Surrogate-model predictions for real and hypothetical materials (not first-principles results).

La2CuPtO6 in P21/m; ML-DFT (r2SCAN); electronic permittivity: 7.41
orthorhombic As1 Be3 S4 in Pmn2_1, orthorhombic; ML-HSE06, on the structure from r2SCAN; electronic permittivity in HSE06: 6.46
tetragonal Ag1 Sc1 Se2 in I-42d, tetragonal; ML-DFT (r2SCAN); electronic permittivity: 6.28
tetragonal Ag3 Ga2 I12 In1 in I-4, tetragonal; ML-r2SCAN and r2SCAN+rVV10; electronic permittivity: 4.59
monoclinic SnH5C2PO3 in Cc, monoclinic; ML-r2SCAN and r2SCAN+rVV10; electronic permittivity: 2.98
monoclinic C8H3NOS2 in P2_1/c, monoclinic; ML-DFT (r2SCAN); electronic permittivity by r2SCAN: 3.84
trigonal Ba1 Ir1 O6 Pd1 in P312, trigonal; ML-DFT (r2SCAN); electronic permittivity by r2SCAN: 7.41
rhombohedral Mg1 N2 Zr1 in R3m, rhombohedral; ML-hybrid DFT (HSE06); electronic permittivity: 6.61
LuBi4Fe5O15 in P321; ML-HSE06, on the structure from r2SCAN+U; electronic permittivity: 5.48
Bi3LuS6 in R-3; ML-hybrid DFT (HSE06); electronic permittivity: 8.5
Mg2Zn3Te5 in I-4m2; ML-hybrid DFT (HSE06); electronic permittivity: 6.30
monoclinic As1 Be1 Br1 Hg1 in C2/m, monoclinic; ML-r2SCAN and r2SCAN+rVV10; electronic permittivity: 6.53
hexagonal C1 N3 P1 in P6_3/mmc, hexagonal; ML-hybrid DFT (HSE06); electronic permittivity: 3.93
orthorhombic F8 Se1 Si1 in P2_12_12_1, orthorhombic; ML-hybrid DFT (HSE06); electronic permittivity: 2.04
CsFeP2O7 in P21/c; ML-hybrid DFT (HSE06); electronic permittivity: 2.90
rhombohedral Fe1 H6 O6 P3 in R-3, rhombohedral; ML-r2SCAN+rVV10 and HSE06; electronic permittivity: 2.92
tetragonal Hg1 S2 Zn1 in P-4m2, tetragonal; ML-r2SCAN and r2SCAN+rVV10; electronic permittivity: 7.06
monoclinic Au1 Ca1 F5 in Cc, monoclinic; ML-hybrid DFT (HSE06); electronic permittivity: 2.25
orthorhombic Cr2 Mg1 O11 Sn1 V2 in Cmcm, orthorhombic; ML-r2SCAN+U and HSE06; electronic permittivity: 4.05
triclinic O3 P1 Sc1 in P1, triclinic; ML-hybrid DFT (HSE06); electronic permittivity: 3.51
hexagonal B2 Nb2 O12 Rb3 Ta1 in P-62m, hexagonal; ML-hybrid DFT (HSE06); electronic permittivity: 3.84
tetragonal O4 Th1 V1 in I4_1md, tetragonal; ML-hybrid DFT (HSE06); electronic permittivity: 5.12
monoclinic F1 N1 Na1 O4 Y1 in C2/m, monoclinic; ML-DFT (r2SCAN); electronic permittivity: 2.57
RaTm2Se4 in Pnma; ML-hybrid DFT (HSE06); electronic permittivity: 5.96